These calculated values have been blurred a little, so none is exact.

This section concerns S on O's site next to Sc on Hf's site in monoclinic HfO2 (P21/c) (remark: a level of S_O–Sc_Hf may be missing), whose association energy (S_O× + Sc_Hf′ ⇌ (S_O-Sc_Hf)′, positive if bound) in approximate DFT-r2SCAN is 0.5 eV.
Checked the approximate DFT-r2SCAN association energy (Si_Al• + V_N• ⇌ (Si_Al-V_N)••, positive if bound) for the (Si_Al + V_N) complex in 2H-AlN and got about -0.85 eV.
Q: What is the approximate r2SCAN+rVV10 with HSE06 band edges p-SBH for Fd-3m NdPt2(110) on R3c ZnSnO3(11-20) (remark: this method failed a lab check: a barrier's change between two metals on one substrate; 4f levels left out)? A: 3.62 eV.
At the approximate DFT-r2SCAN level, the per-defect segregation energy for the S-doped Ir Σ11(113) grain boundary with one loose-site substitution per 3-fold cell is -0.5 eV.
Question: For a Σ9(221) grain boundary in Mo, second form, with S in hole 1, what is the per-defect segregation energy in approximate DFT-r2SCAN? Answer: about -3.3 eV.
The approximate DFT-r2SCAN prediction for the segregation energy at the most favorable site of arsenic in ruthenium at 550 K is -1.40 eV.
